Surrogate-model predictions

Crystal & Theory & Remark & Result \\
\hline
Pmc21 ScAlN2(010) [wurtzite (10-10)] on F-43m TiNiSn(110) & estimated r2SCAN+rVV10 & - & work of separation (WoS) 2.21 J/m2 \\
Hf$_{2}$Si(211) [I4/mcm]/RbCl(110) [Fm$\bar{3}$m] & estimated r2SCAN+rVV10 & this method failed a lab check: work of separation & work of separation (WoS) 0.6 J/m2 \\
film of Pb(001) on RuO$_{2}$(101) & estimated r2SCAN+rVV10 & this method has passed no lab check, and failed one on pairs that react & interfacial cleavage energy 1.24 J/m2 \\
KMgF$_{3}$(100) [Pm$\bar{3}$m]/CeO$_{2}$(111) [Fm$\bar{3}$m] & estimated r2SCAN+rVV10 & - & work of separation (WoS) 0.58 J/m2 \\